Compound	Symmetry	Case	Theory	Remark	Result
(001) orthorhombic Ti$_3$N$_2$ surface	Immm	-	ML-r2SCAN	-	work function Φ 3.28 eV
rhodium containing dissolved zirconium at 900 kelvin	-	-	ML-r2SCAN	-	ΔG$_{seg}$ at grain boundaries -0.52 eV
(111) cubic HoAu$_2$Sn surface	Fm$\bar{3}$m	-	ML-r2SCAN	-	work function Φ 4.63 eV
cubic NbAg$_3$S$_4$	P$\bar{4}$3m	-	ML-r2SCAN+rVV10	-	heat of formation -0.52 eV/atom
amorphous W55B34Ta11	-	-	ML-r2SCAN	a learned potential made the glass	mass density 16.04 g cm⁻³
monoclinic YCuSe$_2$	C2/m	-	ML-r2SCAN	-	optical dielectric constant calculated with r2SCAN 8.2
orthorhombic NbMn$_2$P$_4$	Immm	neutral Mn vacancy, under manganese-rich conditions	ML-r2SCAN	-	ΔE$_f$ 2.08 eV
tetragonal LaZrTi$_4$Ge$_4$Ir$_4$	P4$_2$/mnm	-	ML-r2SCAN	-	heat of formation -0.91 eV/atom
Tm3Mn21Se8	Pm-3n	Mn migration by the vacancy mechanism, path: the easiest	ML-r2SCAN on a learned potential's paths	-	migration barrier E$_m$ 0.90 eV
lanthanum niobium hafnium oxide glass (La$_{0.56}$Nb$_{0.22}$Hf$_{0.22}$O$_{1.83}$)	-	-	ML-r2SCAN+rVV10	a learned potential made the glass	modulus of elasticity 90 GPa
monoclinic Na$_2$Cu$_2$HfSe$_4$	C2/m	-	ML-r2SCAN	-	optical dielectric constant calculated with r2SCAN 8.5
Ru(0001) deposited on MgSiN$_2$(010) (β-NaFeO2 structure)	-	-	ML-r2SCAN+rVV10	this method failed a lab check	work of separation (WoS) 2.32 J m⁻²